{"compound": "Y2Zr3Tl2", "space_group": "C2/m", "method": "ML-r2SCAN meta-GGA", "predicted band gap [eV]": 0.00}
{"compound": "CoPdZnGa", "space_group": "F-43m, cubic", "method": "ML-r2SCAN meta-GGA", "plasma frequency [eV]": 4.97}
{"compound": "HfMn3O8", "space_group": "P4/mbm, tetragonal", "method": "ML-r2SCAN+rVV10", "predicted band gap [eV]": 1.11}
{"compound": "BaTiO3/LaInO3 heterostructure on a (001) Sr0.5Ca0.5Zr0.75Ti0.25O3 substrate", "method": "an ML model of a dielectric-dependent hybrid + SOC", "remark": "this method failed a lab check", "hole barrier from the first layer into the second [eV]": 0.16}
{"compound": "Ca2PtIrO6", "space_group": "C2/m, monoclinic", "system": "Ir/Pt site exchange, charge: 0", "method": "ML-r2SCAN meta-GGA", "energy to exchange two nearby atoms [eV]": -0.01}
{"compound": "monoclinic Gd3BiO3(100) on a monoclinic CaTiSiO5(100) substrate", "method": "ML-r2SCAN+rVV10", "remark": "this method failed a lab check", "work of separation [J/m²]": 1.19}
{"compound": "(101)-oriented Ca4Zr3O10 surface", "space_group": "I4/mmm, tetragonal", "system": "from the bulk band edges", "method": "ML-r2SCAN meta-GGA", "ionization energy [eV]": 5.31}
{"compound": "orthorhombic CaZrO3(010)/cubic C(110), lattice match 4", "method": "ML-r2SCAN+rVV10 with HSE06 band edges", "valence offset (film less substrate) [eV]": -1.66}
{"compound": "YB12 on Ge(001)", "method": "ML-r2SCAN meta-GGA", "interface energy [J/m²]": 1.55}
{"compound": "Ti3Be7Si2", "space_group": "C2/m, monoclinic", "method": "ML-r2SCAN meta-GGA", "shear modulus [GPa]": 139}
{"compound": "amorphous Fe72B14Si14", "method": "ML-r2SCAN meta-GGA", "remark": "a learned potential made the glass; the modulus is about 15% above a fully relaxed glass's", "Young's modulus [GPa]": 170}
{"compound": "amorphous 53.3SnO₂-21.2Ga₂O₃-25.5ZnO (mol%)", "method": "ML-r2SCAN meta-GGA", "remark": "a learned potential made the glass", "static dielectric constant": 13.7}
{"compound": "V in Al at 800 K", "method": "ML-r2SCAN meta-GGA", "free energy of segregation to grain boundaries [eV]": -0.22}
{"compound": "Sb6PtRh", "space_group": "P-31m, trigonal", "method": "ML-r2SCAN meta-GGA", "plasma frequency [eV]": 3.12}
{"compound": "Sr11Pb4Ti10O35", "space_group": "P1", "system": "neutral O vacancy, O-rich", "method": "ML-r2SCAN meta-GGA", "defect formation energy [eV]": 4.83}
{"compound": "Na2HgO2", "space_group": "I4/mmm", "system": "interstitial H, in the growth that favours it most", "method": "ML-r2SCAN with HSE06 band edges", "remark": "further charges may be stable", "formation energy with Fermi level in mid gap [eV]": 0.84}